Estimates, from a fitted model

Columns: ML-estimated band gap energy [electron volts]; ML-estimated modulus of rigidity [gigapascals]; ML-estimated mean atomic volume [Å³]; ML-estimated enthalpy of formation [eV per atom]
Rb0.92Cs0.08N3: 5.29 9.6 19.06 -0.01
YTiNbO6 (space group Pnma): 3.51 71 12.05 -3.36
Ga3Te1.6Se1.4: 1.64 17.2 27.1 -0.68
Na2OsBr6 (space group Fm-3m): 1.82 6.0 29.1 -0.97
Cu2TeSe4: 0.92 16.9 23.2 -0.14
Ag0.75K0.25AlS2: 3.04 18.0 22.1 -1.08
CsNaWO4: 5.12 13.4 19.33 -2.32
Ti0.44Mg0.56N (space group Fm-3m): 2.02 126 10.07 -1.46